Estimated by a model fitted to DFT

- PdSb2(111) on top of TiH2(101): ML-r²SCAN+rVV10 work of separation 1.62 J/m²
- R32 Ni3Se2(01-12) on Pmmn CuTe(001): ML-r²SCAN+rVV10 work of separation 0.27 J/m²